TiSi(110) grown on Bi<sub>2</sub>MoO<sub>6</sub>(100) | ML-r2SCAN+rVV10 (remark: this method failed a lab check) | work of separation W<sub>sep</sub>: 2.01 J m⁻²
crystalline Pd–amorphous Al<sub>2</sub>O<sub>3</sub> interface | ML-r2SCAN (remark: a learned potential made the glass; this method failed a lab check) | metal gate effective work function: 5.33 eV
interface of BaZrO<sub>3</sub> with CaHfO<sub>3</sub> grown on BiScO<sub>3</sub>(001) | an ML model of a dielectric-dependent hybrid+SOC (remark: this method failed a lab check) | valence band step from CaHfO<sub>3</sub> to BaZrO<sub>3</sub>: -0.01 eV
a-La<sub>17.7</sub>Ti<sub>9.6</sub>Zr<sub>6.3</sub>Bi<sub>3.3</sub>O<sub>63.2</sub> | ML-r2SCAN (remark: a learned potential made the glass) | static dielectric constant: 24.8
Na<sub>4</sub>OI<sub>2</sub>(001)/Zn<sub>3</sub>W<sub>2</sub>O<sub>9</sub>(101) (P2<sub>1</sub>/m) interface, lattice match 2 | ML-r2SCAN+rVV10 with HSE06 band edges | valence band step from Zn<sub>3</sub>W<sub>2</sub>O<sub>9</sub> to Na<sub>4</sub>OI<sub>2</sub>: 1.95 eV
Mo(111)–1L-Bi<sub>2</sub>Te<sub>3</sub> interface | ML-r2SCAN+rVV10 | unrelaxed work of adhesion: 2.90 J m⁻²
RbF(100)/MgTe<sub>2</sub>(100) interface | ML-r2SCAN+rVV10 with HSE06 band edges | valence band step from MgTe<sub>2</sub> to RbF: -2.21 eV
cubic Ca2 Sb2 Zn1 (P-43m, cubic), calcium vacancy, in the growth that favours it most | ML-r2SCAN+rVV10 with HSE06 band edges (remark: further charges may be stable) | energy of defect formation with the Fermi level at the gap centre: 0.55 eV
rhombohedral Ba1 F6 Pd1 (R-3, rhombohedral) | ML-r2SCAN | effective hole mass: 6.7 m_e
ZnSe(100) grown on hexagonal MoTe<sub>2</sub>(0001), lattice match 2 | ML-r2SCAN+rVV10 (remark: this method failed a lab check) | work of separation W<sub>sep</sub>: 0.34 J m⁻²
a-Al<sub>16.76</sub>Si<sub>16.39</sub>Mg<sub>3.35</sub>Ti<sub>0.74</sub>O<sub>62.76</sub> | ML-r2SCAN (remark: a learned potential made the glass) | formation energy: -3.01 eV/atom
cobalt-magnesium-phosphorus metallic glass (71 at.% Co, 16 at.% Mg and 13 at.% P) | ML-r2SCAN (remark: a learned potential made the glass; the modulus is about 15% above a fully relaxed glass's) | Young's modulus of elasticity: 130 GPa
Cu3Au(111) on ThO2(111) (fluorite structure) | ML-r2SCAN+rVV10 with HSE06 band edges | electron Schottky barrier: 2.74 eV
monoclinic Ca12 O7 Rh21 Zn8 (Pm, monoclinic) | ML-r2SCAN | estimated energy gap: 0.00 eV
OsRh5B2 (Pbam) | ML-r2SCAN | bulk elastic modulus: 285 GPa
C12H9AgN4O3 (P1) | ML-r2SCAN+rVV10 | electron effective mass m*: 5.6 m_e
monoclinic I1 Sb1 Sn1 (C2/m, monoclinic) | ML-HSE06 | estimated energy gap: 0.62 eV
Li2Sn(BO3)2 (P-3) | ML-r2SCAN+rVV10 | enthalpy of formation: -2.39 eV/atom
Re(0001)/YAlO<sub>3</sub>(010) interface | ML-r2SCAN+rVV10 with HSE06 band edges | electron Schottky barrier: 3.85 eV
amorphous Ti67Si33 at 2.350 g/cm³ | ML-r2SCAN+rVV10 (remark: a learned potential made the glass) | formation energy: -0.37 eV/atom
Zn16Hf7VO32 (C2/m), (100) surface | an ML model of the study of adsorption in HSE06+D4 (starting from r2SCAN's structures) | ΔE<sub>ads</sub>(OH) at the HSE06-D4 level: 0.57 eV
amorphous hafnium-selenium (58 at.% Hf and 42 at.% Se) | ML-r2SCAN (remark: a learned potential made the glass) | static dielectric constant: 18.1
tetragonal O2 Rb1 Tl1 (I-42d, tetragonal), (110) surface plane, from the bulk band edges | ML-r2SCAN+U | IP: 4.74 eV
Rh3Te2 on CdSe(0001) | ML-r2SCAN with HSE06 band edges (remark: this method failed a lab check) | electron Schottky barrier: 0.01 eV
Si(110)–Hf<sub>3</sub>Ge<sub>2</sub> interface | ML-r2SCAN with HSE06 band edges (remark: this method failed a lab check) | electron Schottky barrier: 0.35 eV
Nb<sub>3</sub>Pt(111) contact on trigonal SiO<sub>2</sub>(01-11) | ML-r2SCAN+rVV10 with HSE06 band edges (remark: this method failed a lab check) | electron Schottky barrier: 2.82 eV
tetragonal Hg1 Li1 Na1 Se4 Si1 (I-4, tetragonal) | ML-r2SCAN+rVV10 | effective hole mass: 1.15 m_e
amorphous aluminum-tantalum-selenium (16 at.% Al, 15 at.% Ta and 69 at.% Se) | ML-r2SCAN+rVV10 (remark: a learned potential made the glass) | Young's modulus of elasticity: 29.4 GPa
monolayer HfS2 on Au(110) | ML-r2SCAN+rVV10 | unrelaxed work of adhesion: 0.72 J m⁻²
trigonal As1 Se10 Si1 Y10 (P-3m1, trigonal) | ML-r2SCAN+rVV10 | estimated energy gap: 0.00 eV
orthorhombic Ni1 Pr1 Sn3 (Cmmm, orthorhombic) | ML-r2SCAN | bare plasma frequency ω<sub>pl</sub>: 3.58 eV
tetragonal K1 N2 P1 (I-42d, tetragonal) | ML-r2SCAN | elastic shear modulus: 69 GPa